Neural-network predictions for real and hypothetical materials (not simulated directly)

Calculations on Hf$_{0.87}$Zr$_{0.13}$O$_{0.8}$N$_{0.8}$ glass with ML-r2SCAN with HSE06's shift (remark: a learned potential made the glass; this method failed a lab check) yield an estimated Tauc band gap of 3.1 eV. With ML-r2SCAN with HSE06's shift, we obtain for Y$_2$O$_3$–Ta$_2$O$_5$–Al$_2$O$_3$–Nb$_2$O$_5$ glass (37 mol% Y$_2$O$_3$, 26 mol% Ta$_2$O$_5$, 20 mol% Al$_2$O$_3$, 17 mol% Nb$_2$O$_5$) (remark: a learned potential made the glass; this method failed a lab check) an estimated Tauc band gap of 4.6 eV.